Estimates for ideal, clean interfaces

cubic YAg(111)/cubic LiTl(110) interface; surrogate r²SCAN+rVV10; work of separation W_sep: 1.6 J/m^2
Pnma Pt2Ge3(100) on Fd-3m LaMg2(111); surrogate r²SCAN+rVV10; work of separation W_sep: 3 J/m^2